amorphous Ca46Ni21Zr23B10 was studied in ML-r²SCAN (remark: a learned potential made the glass), where its mass density equals 3.19 g/cc. The (11-21) surface of Zr5CoIn3 (P-62m) was studied in ML-GGA-PBEsol, where its surface energy equals 1.65 J/m^2. Within ML-r²SCAN, TiVRhGa (F-43m) is found to have a heat of formation of -0.70 eV per atom. NaKRuF6 (P-31c) was studied in ML-r2SCAN+U, where its heat of formation equals -2.57 eV per atom.